Approximate values from a learned model for possibly hypothetical materials:

[ML-r²SCAN] NiPt2Si4 (R-3m): DOS(EF) = 0.291 per eV per atom
[ML-r²SCAN] Sc9B6N4H4 (R-3m): DOS(EF) = 0.213 per eV per atom
[ML-r²SCAN] MgGaF6 (I-4m2): DOS(EF) = 0.682 per eV per atom
[ML-r²SCAN] Pd3IrSi4 (R3): DOS(EF) = 0.260 per eV per atom
[ML-r²SCAN] Ba9Ga4Cu4Sn8 (R-3m): DOS(EF) = 0.323 per eV per atom
[ML-r²SCAN] Nb4Ni2Zn5 (P2/m): DOS(EF) = 0.592 per eV per atom
[ML-r²SCAN] ScAg2Ga (P63/mmc): DOS(EF) = 0.586 per eV per atom
[ML-r²SCAN] Hf4C3P (P63/mmc): DOS(EF) = 0.182 per eV per atom
[ML-r²SCAN] Mg7Co2As2 (Cmmm): DOS(EF) = 0.200 per eV per atom
[ML-r²SCAN] Ba3ZnCa2 (Cmmm): DOS(EF) = 0.97 per eV per atom
[ML-r²SCAN] ErV4B2 (Cmmm): DOS(EF) = 0.645 per eV per atom
[ML-r²SCAN] La2Pt4ZnGa3 (P-4m2): DOS(EF) = 0.616 per eV per atom
[ML-r²SCAN] Mg2Ti2Pt3 (R3m): DOS(EF) = 0.099 per eV per atom
[ML-r²SCAN] SrCaTiAg (Amm2): DOS(EF) = 0.72 per eV per atom
[ML-r²SCAN] Pd2IrAl2 (Ibam): DOS(EF) = 0.289 per eV per atom
[ML-r²SCAN] Sr2Au2RuO6 (R-3m): DOS(EF) = 0.252 per eV per atom